Properties predicted by machine learning for known or invented materials (not calculations).

When CuSb4S3Cl (Pbcm) is calculated with ML-r2SCAN+rVV10, the hole eff. mass is 1.52 mₑ.
When C4H8ClFeOS (P2_1/c) is calculated with ML-r2SCAN+rVV10, the hole eff. mass is 18.3 mₑ.
We ran ML-DFT-r2SCAN on CaIn2S4 (Pnma) and found that its hole eff. mass is 1.41 mₑ.
We ran ML-r2SCAN+rVV10 on FrNaS (P4/nmm) and found that its hole eff. mass is 1.90 mₑ.
When MnV4O5 (P-1) is calculated with ML-DFT-r2SCAN, the hole eff. mass is 6.4 mₑ.
We ran ML-DFT-r2SCAN on KOs(AsO4)2 (P-3) and found that its hole eff. mass is 6.4 mₑ.
When Y3RhO6 (R-3) is calculated with ML-DFT-r2SCAN, the hole eff. mass is 6.4 mₑ.
When Sr6CdN4Br6 (Pa-3) is calculated with ML-r2SCAN+rVV10, averaged at 300 K, the direction-averaged hole mass is 13.2 mₑ.
We ran ML-DFT-r2SCAN on Sr13ZnBi2O14F6 (P6_3/mmc) and found that its hole eff. mass is 3.9 mₑ.
When Rb3TlI4 (I4/mmm) is calculated with ML-r2SCAN+rVV10, the hole eff. mass is 0.75 mₑ.
We ran ML-DFT-r2SCAN on KVO2(IO3)2 (P21/c) and found that its hole eff. mass is 7.3 mₑ.
When C16H10HgSb4S4 (C2) is calculated with ML-r2SCAN+rVV10, the hole eff. mass is 2.74 mₑ.
We ran ML-DFT-r2SCAN on Cu2MgS2 (P-3m1) and found that its hole eff. mass is 1.00 mₑ.
We ran ML-DFT-r2SCAN on LiPuO4·H2O (C2/c) and found that its hole eff. mass is 5.8 mₑ.
We ran ML-DFT-r2SCAN on Ba7Si(BO3)6 (R-3) and found that its hole eff. mass is 13.1 mₑ.
We ran ML-DFT-r2SCAN on CaAg5NbO6 (P-31c) and found that its hole eff. mass is 1.71 mₑ.
When RbVFe3CuCl15 (P1) is calculated with ML-r2SCAN+U+rVV10, the hole eff. mass is 16.4 mₑ.
We ran ML-r2SCAN+rVV10 on Br2SeI2 (R-3m) and found that its hole eff. mass is 1.16 mₑ.
When ordered K6TcBr1.5Cl6.5O (I4/mmm) is calculated with ML-r2SCAN+rVV10, the hole eff. mass is 18.8 mₑ.
When TlCoFeF6 (Imma) is calculated with ML-DFT-r2SCAN, the hole eff. mass is 17.0 mₑ.
When Nd(BrO3)(SO4)·3H2O (P2_1/m) is calculated with ML-r2SCAN+rVV10, the hole eff. mass is 9.4 mₑ.
We ran ML-DFT-r2SCAN on AgTa3O8 (Cm) and found that its hole eff. mass is 5.9 mₑ.
We ran ML-DFT-r2SCAN on K2AuH5 (I4mm) and found that its hole eff. mass is 1.03 mₑ.
When KNaFeBr4 (P21) is calculated with ML-r2SCAN+U+rVV10, the hole eff. mass is 15.2 mₑ.
We ran ML-DFT-r2SCAN on monoclinic Na2CO3 and found that its hole eff. mass is 4.8 mₑ.
When NpO2Cl (P2_1/m) is calculated with ML-r2SCAN+rVV10, the hole eff. mass is 12.6 mₑ.
When NaCuTa2O6 (P4_2/nmc) is calculated with ML-DFT-r2SCAN, the hole eff. mass is 3.23 mₑ.
We ran ML-DFT-r2SCAN on KTlVF6 (P312) and found that its hole eff. mass is 21.4 mₑ.
We ran ML-DFT-r2SCAN on KCrMo2O8 (P-3m1) and found that its hole eff. mass is 4.5 mₑ.
When Cs2NbTl5S2I7Br2 (P6_3/mmc) is calculated with ML-r2SCAN+rVV10, the hole eff. mass is 2.98 mₑ.
We ran ML-DFT-r2SCAN on SrSc2P2N6 (P-1) and found that its hole eff. mass is 1.35 mₑ.
We ran ML-DFT-r2SCAN on LiCaMnF8 (I-4) and found that its hole eff. mass is 11.5 mₑ.